Approximate values from a learned model for possibly hypothetical materials (not simulated directly).

ML-r2SCAN meta-GGA run on Ti₂CO in #123, (100) face finished: workfunction = 3.03 eV
ML-r2SCAN meta-GGA run on HoAuAl in #62 finished: ħω_p (r²SCAN) = 3.68 eV
ML-r2SCAN+rVV10 run on Cs3NaU3S8 in R-3m finished: effective mass of holes = 7.8 m_0
ML-r2SCAN+rVV10 run on amorphous Si34Al32Hf27La7 oxide (remark: a learned potential made the glass) finished: tensile modulus = 103 GPa
ML-HSE06 with spin–orbit coupling run on junction between In₀.₀₆₂₅Al₀.₁₂₅Ga₀.₈₁₂₅As₀.₃₁₂₅P₀.₆₈₇₅ and Ga₀.₆₈₇₅In₀.₃₁₂₅P, strained to AlP₀.₅₆₂₅Sb₀.₄₃₇₅ (001) (remark: this method failed a lab check) finished: conduction-band offset (In₀.₃₁₂₅Ga₀.₆₈₇₅P minus In₀.₀₆₂₅Al₀.₁₂₅Ga₀.₈₁₂₅As₀.₃₁₂₅P₀.₆₈₇₅) = 0.05 eV
ML-HSE06 hybrid DFT run on InP₃N₄ in #8, interstitial P (Pᵢ) (remark: further charges may be stable) finished: donor level (1+/0) above Ev = 1.33 eV
ML-r2SCAN meta-GGA run on LiCo₃Si in #11 finished: bulk modulus = 129 GPa
ML-r2SCAN meta-GGA run on K3NpTe4 in P2/c finished: effective mass of holes = 3.7 m_0
ML-r2SCAN meta-GGA run on amorphous H₄₉P₃₄N₁₇ (2.247 g/cc) (remark: a learned potential made the glass) finished: static dielectric constant = 8.7
ML-r2SCAN meta-GGA run on Ca6ZnO7 in R-3m finished: ΔEf = -2.93 eV per atom
ML-r2SCAN meta-GGA run on PrNdF6 in C2 (remark: 4f levels left out) finished: predicted E_gap = 7.71 eV
ML-r2SCAN+rVV10 with HSE06 band edges run on monolayer ZrS2 on IrTe2 (remark: this method failed a lab check) finished: electron injection barrier = 0.30 eV
ML-r2SCAN+rVV10 run on W(110) on In2O3(0001) (corundum structure) (remark: this method failed a lab check) finished: work of separation W_sep = 2.02 J m-2
ML-r2SCAN+rVV10 run on KAgGeSe₃ in #15 finished: effective mass of holes = 0.84 m_0
ML-r2SCAN with HSE06's shift run on amorphous Ge62Sb19Te19 (remark: a learned potential made the glass; this method failed a lab check) finished: predicted Tauc gap energy ET = 0.27 eV
ML-r2SCAN meta-GGA run on Ti₃Os₂SnO in #227 finished: electrical resistivity at 300 K = 153 μΩ cm